crystal & symmetry & system & functional & remark & result \\
\hline
Cu1 S8 V4 & F$\bar{4}$3m & (100) facet & ML-RPBE & - & adsorption energy of CO by RPBE -0.51 eV \\
junction between Al$_{x}$Ga$_{1-x}$N (x = 0.6875) and Mg$_{x}$Zn$_{1-x}$O (x = 0.3125) (substrate: GaN(0001)) & - & - & ML-HSE06 + spin-orbit coupling & this method failed a lab check & electron barrier from the first layer into the second -0.80 eV \\
Nb6Ru2N & C2/m & - & ML-r2SCAN & - & plasma frequency 3.64 eV \\
N3 Nb2 & Cmcm & (131) facet & ML-r2SCAN & - & surface energy 1.48 J/m2 \\
Ba2 Sr1 Tl6 & P$\bar{3}$m1 & (0001) facet & ML-r2SCAN+rVV10 & - & surface energy 0.63 J/m2 \\
ferroelectric orthorhombic ZrO$_{2}$(100)/cubic LaP(100) interface & - & - & ML-r2SCAN+rVV10 & this method failed a lab check & work of separation 1.20 J/m² \\
Ge1 Mg6 O16 Si1 Sr6 & Cc & - & ML-r2SCAN & - & static permittivity 13.3 \\
CaMnNi4As4P2 & P3m1 & - & ML-PBEsol & - & estimated band gap 0.00 eV \\
amorphous Si87Ta13 oxide & - & - & ML-r2SCAN & a learned potential made the glass & static dielectric constant 4.73 \\
In1 Nb1 O4 & I$\bar{4}$ & (112) facet & ML-r2SCAN & - & surface energy 0.57 J/m2 \\
Cr4 Fe3 & C2/m & (31$\bar{1}$) facet & ML-r2SCAN & - & work function 4.47 eV \\
bcc Cu & - & dilute Ti impurity & ML-r2SCAN & - & heat of solution from its element 0.34 eV \\